Estimated by a model fitted to DFT

Formula & Functional & Remark & W$_{sep}$ [J m-2] \\
\hline
P63/mmc NiAs(10-11) on P63mc InN(10-10) & ML-r2SCAN+rVV10 & this method failed a lab check: work of separation & 2.22 \\
Be (0001) [P6$_{3}$/mmc]/Sr$_{2}$TiO$_{4}$ (001) [I4/mmm] & ML-r2SCAN+rVV10 & this method failed a lab check: work of separation & 1.31 \\